Crystal  Theory  Remark  Metal gate effective work function [eV]
crystalline Tc₃MoC₄/a-HfO₂ gate stack  ML-DFT-r2SCAN  a learned potential made the glass; this method failed a lab check  4.35
BiHf/a-ZrO₂ gate stack, with 7 O/nm² at the interface  ML-DFT-r2SCAN  a learned potential made the glass; this method failed a lab check  3.79
IrPd/a-Al₂O₃ gate stack  ML-DFT-r2SCAN  a learned potential made the glass; this method failed a lab check  4.89
largely disordered TiLu/a-HfSiO₄ gate stack  ML-DFT-r2SCAN  a learned potential made the glass; this method failed a lab check  3.64
GaHf/a-HfO₂ gate stack  ML-DFT-r2SCAN  a learned potential made the glass; this method failed a lab check  3.65
Nb3Pb on amorphous SiO2  ML-DFT-r2SCAN  a learned potential made the glass; this method failed a lab check  4.22
AuGa/a-ZrO₂ gate stack, with 4.5 O/nm² at the interface  ML-DFT-r2SCAN  a learned potential made the glass; this method failed a lab check  4.65
crystalline Ni₃Pt/a-HfO₂ gate stack, with 4.5 O/nm² at the interface  ML-DFT-r2SCAN  a learned potential made the glass; this method failed a lab check  5.60
ZrTi on amorphous HfO2  ML-DFT-r2SCAN  a learned potential made the glass; this method failed a lab check  3.56
Zr3Mg on amorphous Al2O3  ML-DFT-r2SCAN  a learned potential made the glass; this method failed a lab check  3.49
Os3Ti on amorphous HfO2  ML-DFT-r2SCAN  a learned potential made the glass; this method failed a lab check  4.14
TiV/a-Al₂O₃ gate stack, with 2 O/nm² at the interface  ML-DFT-r2SCAN  a learned potential made the glass; this method failed a lab check  3.70
CuIn/a-Al₂O₃ gate stack  ML-DFT-r2SCAN  a learned potential made the glass; this method failed a lab check  4.06
SrLu/a-HfO₂ gate stack  ML-DFT-r2SCAN  a learned potential made the glass; this method failed a lab check  3.23
CaCd/a-HfSiO₄ gate stack  ML-DFT-r2SCAN  a learned potential made the glass; this method failed a lab check  3.68
largely disordered Sr/a-HfSiO₄ gate stack, with 7 O/nm² at the interface  ML-DFT-r2SCAN  a learned potential made the glass; this method failed a lab check  3.62